Machine-learning estimates, not calculations

Crystal & Method & Remark & Result \\
\hline
Ti6O (10-10) (P-31c)/LuPd (110) (Pm-3m) interface & surrogate r2SCAN+rVV10 & - & interface separation energy 2.85 J m⁻² \\
Bi2O2Te (101) (I4/mmm)/ZnS (111)B (F-43m) interface & surrogate r2SCAN+rVV10 & - & interface separation energy 0.94 J m⁻² \\
F-43m GaAs(100) on Pm-3m KMgF3(100) & surrogate r2SCAN+rVV10 & - & interface separation energy 0.59 J m⁻² \\
Ti5Si4 (100) (P41212)/BaNiF6 (11-20) (R-3m) interface & surrogate r2SCAN+rVV10 & this method failed a lab check: work of separation & interface separation energy 4.2 J m⁻² \\
V3B2 (100) (P4/mbm)/V3Si (100) (Pm-3n) interface & surrogate r2SCAN+rVV10 & - & interface separation energy 4.87 J m⁻² \\
AuSn4 (110) (Ccce)/BaSnO3 (100) (Pm-3m) interface & surrogate r2SCAN+rVV10 & this method failed a lab check: work of separation & interface separation energy 1.18 J m⁻² \\
Pmmn TaNi3(010) on I41md NbAs(001) & surrogate r2SCAN+rVV10 & - & interface separation energy 4.75 J m⁻² \\
V2AlC (0001) (P63/mmc)/CaGeN2 (110) (I-42d) interface & surrogate r2SCAN+rVV10 & this method failed a lab check: work of separation & interface separation energy 2.99 J m⁻² \\
LaGa2 (0001) (P6/mmm)/CdSe (0001)A (P63mc) interface & surrogate r2SCAN+rVV10 & this method failed a lab check: work of separation & interface separation energy 1.8 J m⁻² \\
Cr2O3 (0001) (R-3c)/Si2N2O (010) (Cmc21) interface & surrogate r2SCAN+rVV10 & - & interface separation energy 2.63 J m⁻² \\
Ir (100) (Fm-3m)/NiAl (111) (Pm-3m) interface & surrogate r2SCAN+rVV10 & - & interface separation energy 4.98 J m⁻² \\
P21/c Pt5Se4(001) on Immm Ti3B4(001) & surrogate r2SCAN+rVV10 & - & interface separation energy 2.9 J m⁻² \\
MoSi2 (001) (I4/mmm)/PdSb2 (110) (Pa-3) interface & surrogate r2SCAN+rVV10 & - & interface separation energy 2.11 J m⁻² \\
WSi2 (110) (I4/mmm)/Nb2AlC (0001) (P63/mmc) interface & surrogate r2SCAN+rVV10 & - & interface separation energy 5.1 J m⁻² \\
Sr (111) on a B-terminated TaB2 (0001) substrate & surrogate r2SCAN+rVV10 & this method has passed no lab check, and failed one on pairs that react & work of interfacial separation per unit area 2.64 J m⁻² \\
BaTiO3 (100) (P4mm)/Sb2AsS2 (20-1) (C2/m) interface & surrogate r2SCAN+rVV10 & - & interface separation energy 0.49 J m⁻² \\